non-crystalline Ge–Si–As–Se (45 at.% Ge, 4 at.% Si, 28 at.% As and 23 at.% Se) by ML-hybrid DFT (HSE06) (remark: a learned potential made the glass) -> predicted gap without tail states 1.58 eV
amorphous Mg68Al22Ta10 oxide by ML-hybrid DFT (HSE06) (remark: a learned potential made the glass) -> predicted gap with tail states 4.81 eV
non-crystalline Si–Sb–Se–S (22 at.% Si, 21 at.% Sb, 43 at.% Se and 14 at.% S) by ML-hybrid DFT (HSE06) (remark: a learned potential made the glass) -> predicted gap without tail states 2.33 eV
amorphous Ge63Al31Sr6 oxynitride with 24% N by ML-DFT (r2SCAN) (remark: a learned potential made the glass) -> predicted gap with tail states 2.93 eV
amorphous Ge52Se29Te19 by ML-r2SCAN+D3 (remark: a learned potential made the glass) -> predicted gap without tail states 1.20 eV
non-crystalline Si-Sc-Zn-O-N (cation ratio Si:Sc:Zn = 48:39:13, N/(N+O) = 0.21) by ML-DFT (r2SCAN) (remark: a learned potential made the glass) -> predicted gap with tail states 3.30 eV
non-crystalline Al-Si-Sc-O-N (cation ratio Al:Si:Sc = 46:42:12, N/(N+O) = 0.37) by ML-DFT (r2SCAN) (remark: a learned potential made the glass) -> predicted gap with tail states 3.09 eV
non-crystalline Ga–Si–Se (21 at.% Ga, 27 at.% Si and 52 at.% Se) by ML-r2SCAN+D3 (remark: a learned potential made the glass) -> predicted gap without tail states 1.93 eV
amorphous As oxynitride with 32% N by ML-hybrid DFT (HSE06) (remark: a learned potential made the glass) -> predicted gap with tail states 3.19 eV
non-crystalline Si0.45Y0.3Ta0.25Ox by ML-hybrid DFT (HSE06) (remark: a learned potential made the glass) -> predicted gap with tail states 5.21 eV
amorphous As52Ta40Mg8 oxynitride with 23% N by ML-DFT (r2SCAN) (remark: a learned potential made the glass) -> predicted gap with tail states 2.57 eV
non-crystalline Si–As–Te–Se (12 at.% Si, 18 at.% As, 57 at.% Te and 13 at.% Se) by ML-hybrid DFT (HSE06) (remark: a learned potential made the glass) -> predicted gap without tail states 1.54 eV